Properties predicted by machine learning for real and hypothetical materials.

formula & space group & theory & remark & result \\
\hline
junction between Bi$_{0.5}$Y$_{0.5}$ScO$_{3}$ and CaSnO$_{3}$ grown on Ba$_{0.5}$Pb$_{0.5}$TiO$_{3}$(001) & - & an ML model of a dielectric-dependent hybrid with spin–orbit coupling & this method failed a lab check & E$_{v}$(first layer) - E$_{v}$(second layer) 1.77 eV \\
a-Si$_{2}$Y$_{2}$O$_{7}$/single-layer WS$_{2}$ insulator-semiconductor interface & - & ML-r2SCAN with hybrid band edges & a learned potential made the glass; this method failed a lab check & CBO (insulator relative to the semiconductor) 2.57 eV \\
(1 0 1) Ca$_{5}$RhAg$_{4}$ surface & P4/mmm & ML-DFT-r2SCAN & - & WF 2.83 eV \\
Ge7TaPd16 & C2 & ML-r2SCAN+rVV10 & - & modulus of elasticity in shear 41.1 GPa \\